Estimates for ideal, clean interfaces

formula  functional  remark  work of separation per unit area [J m⁻²]
I4/mcm Ni2B(110) on P-6m2 LiPd(10-10)  ML-predicted r2SCAN+rVV10  -  3.27
FeAs2 (010) on a Cu2ZnSiS4 (110) substrate  ML-predicted r2SCAN+rVV10  -  0.65
WC (10-10) on a Fe3Si (100) substrate  ML-predicted r2SCAN+rVV10  -  6.47
ZrGe2 (010) on a LuN (100) substrate  ML-predicted r2SCAN+rVV10  this method failed a lab check: work of separation  1.41
PtTe2 (0001) on a Pt2Ge3 (100) substrate  ML-predicted r2SCAN+rVV10  -  1.24
P-3m1 HfTe2(0001) on P-3m1 SnS2(0001)  ML-predicted r2SCAN+rVV10  this method failed a lab check: work of separation  0.21
MgCu2 (110) on a Nb (110) substrate  ML-predicted r2SCAN+rVV10  -  3.26
Fm-3m HfN(100) on Im-3m Ta(110)  ML-predicted r2SCAN+rVV10  -  3.01
Sr2B2O5 (001) on a GaSb (110) substrate  ML-predicted r2SCAN+rVV10  -  0.42
TiGe2 (001) on a Ti6O (0001) substrate  ML-predicted r2SCAN+rVV10  -  4.38
Hf2Si (211) on a LiTl (110) substrate  ML-predicted r2SCAN+rVV10  -  1.99
Pt (111) on a hexagonal CdSe (11-20) substrate  ML-predicted r2SCAN+rVV10  this method failed a lab check: work of separation  1.66